The ML-estimated highest phonon frequency associated with ZnAlAsSe (space group R3m, No. 160) is 367 cm^-1.
Table 1. Selected properties of Cd0.95Ni0.05O. ML-estimated direct band gap: 1.62 eV
The room-temperature ML-estimated compressional wave velocity for K0.99Cs0.01Cl is approximately 3.93 km/s.
What's the ML-estimated thermal conductivity of Bi8Te8.3S0.7? It's 0.79 W/(m K).
We take the ML-estimated band gap energy of As0.55P0.45 to be 0.06 eV.
Working with BKTe2 (Fm-3m, No. 225)? Remember its ML-estimated thermal conductivity is 0.60 W/(m K).
IIRC the ML-estimated Debye temperature of ZrPd2Se is around 211 K.
Moreover, As0.76P0.24 has an ML-estimated nanoindentation hardness of 2.3 GPa.